- Ti2CuCa2(01-12) surface [No. 166]: ML-r2SCAN work function 2.9 eV
- Mg8Sn(100) surface [No. 83]: ML-r2SCAN adsorption energy of OH by r2SCAN -2.0 eV
- C14H19NO3(001) surface [No. 14]: ML-r2SCAN+rVV10 ionization energy 5.1 eV
- β-Al1.75Sc0.25O3/β-Ga1.75Al0.25O3 heterostructure (substrate: β-Al1.5Ga0.5O3(010)): an ML model of a dielectric-dependent hybrid with spin–orbit coupling (remark: this method failed a lab check) hole barrier from the first layer into the second -0.2 eV
- amorphous Ta44P29Fe15Si12: ML-r2SCAN (remark: a learned potential made the glass; the modulus is about 15% above a fully relaxed glass's) Young's modulus 186 GPa
- Cs5KZrIn2Se10 [No. 7]: ML-r2SCAN+rVV10 hole mass 5 m_e
- Fe6Ag4Mo2Ru2Pt [No. 1]: ML-r2SCAN plasma frequency 3.0 eV
- Pt2SiAsSe2(001) surface [No. 4]: an ML model of the study of adsorption in HSE06+D4 (starting from r2SCAN's structures) adsorption energy of H by HSE06+D4 -0.4 eV
- CaGa3AlHfN6 [No. 1]: ML-PBEsol static dielectric constant 12
- Na2CuO2(100) surface [No. 36]: ML-r2SCAN+U ionization energy 3.1 eV
- Ba5Fe2CoPd2O15 [P-3m1]: ML-r2SCAN+U formation energy -1.9 eV per atom
- Zn3BeS4 [No. 160]: ML-r2SCAN static dielectric constant 8
- Ra2ZrO4 [No. 139]: ML-r2SCAN0 (remark: without LO-TO splitting) highest zone-center phonon 528 cm⁻¹
- In0.375Ga0.625As0.8125Sb0.1875/Hg0.6875Zn0.3125S0.75Se0.25 on InP(001): ML-HSE06 with spin–orbit coupling (remark: this method failed a lab check) hole barrier from the first layer into the second 0.8 eV
- stack of two CrAg2Se4 monolayers: ML-r2SCAN+rVV10 (remark: this method failed a lab check) work of separation 0.35 J/m²
- non-crystalline Zr-Ta-Nb-O (cation ratio Zr:Ta:Nb = 57:38:5): ML-r2SCAN (remark: a learned potential made the glass) static dielectric constant 22
- monoclinic GeS2 (001) covered by fcc Au (100): ML-r2SCAN+rVV10 with HSE06 band edges (remark: this method failed a lab check) electron barrier 1.1 eV
- WGa2B4 [No. 99], neutral boron vacancy, B-rich: ML-r2SCAN formation energy 0.1 eV
- Cs8SiGe3Se12 [P1], temperature: 300: ML-r2SCAN+rVV10 mean lattice thermal conductivity with one isotope of each element at 300 K by the Boltzmann equation in r2SCAN 0.24 W/(m K)
- strontium selenide (SrSe) [No. 225], interstitial selenium diffusion, path: the easiest: ML-HSE06 on a learned potential's paths migration barrier 0.2 eV
- AgAsOSe [P21], (001) surface: ML-r2SCAN+rVV10 ionization energy 5.5 eV
- ZnInAsTe [No. 160]: ML-HSE06 estimated band gap 1.0 eV
- SrLu4S7 [No. 31], praseodymium dopant on a strontium site: ML-HSE06 (remark: further charges may be stable; 4f levels left out) transition level above valence band (+1/0) 2.2 eV
- Mo2CrSi2B6N12 [No. 5]: ML-HSE06 estimated band gap 1.6 eV